These calculated values have been blurred a little, so none is exact.

The approximate r2SCAN+rVV10 prediction for the work of separation of a TiAl(101) coating on La2SiO5(−101) (X1 oxyorthosilicate structure) (remark: this method failed its lab check) is about 1.34 J m-2.
Within approximate r2SCAN+rVV10, the work of separation for the NdOBr(001)/Se(10-10) interface comes to 0.1 J m-2.
Next is an In(101) coating on Ta-terminated TaN(10−11) (tungsten carbide structure), where approximate r2SCAN+rVV10 puts the work of separation at about 2.8 J m-2.
The work of separation that approximate r2SCAN+rVV10 assigns to the AlInP2(100) [zincblende (110)]/Sr2In2O5(100) interface is about 3.03 J m-2.
